Estimates, from a fitted model

ML-estimated energy gap [eV]
Li0.5Zn0.16Ga0.84Ge1.5N3 3.46
Cu0.8Mn1.2ZnO2 2.02
S₀.₀₂W₀.₉₈O₃ 2.80
NaAl₀.₄Fe₀.₆O₂ 2.78
AgCuHgGe₀.₈Si₀.₂S₄ 1.57
FeCl₃O₁₂ 3.24
Y₂GdO₄Cl 5.30
Tl2Sn0.8Si0.2As2Se6 1.19